Output of a DFT surrogate for known or invented materials

Calculations on La2YZn2Ag7 (space group R-3m) with ML-r²SCAN yield a plasmonic quality −ε1/ε2 at 633 nm of 1.00.
With ML-HSE, we obtain for CsRbHgBr4 (space group C2/c) a predicted least direct gap with spin-orbit coupling of 3.34 eV.
Calculations on Na4SrCaSi2O8 (space group Pbcm) with ML-r²SCAN yield a zero point energy of 69.2 meV/atom.
Calculations on Al2SiSe (space group I-42d) with ML-r²SCAN yield a largest clamped film e31f of 0.212 C/m².
With ML-r²SCAN, we obtain for CdZn2O3 (space group Cc) (at 300 K) a frequency below which heat is carried (50%) of 50.9 cm-1.
Calculations on Y6Si2PSe3 (space group C2/m) with ML-r²SCAN yield an interband ε2 (0.5 eV) of 1.06.
With ML-r²SCAN, we obtain for Ti6RhGe2 (space group P-62m) a lowest plasmon of 17.2 eV.
Calculations on LiPtSb (space group P63/mmc) with ML-r²SCAN yield a Young's modulus of 60 GPa.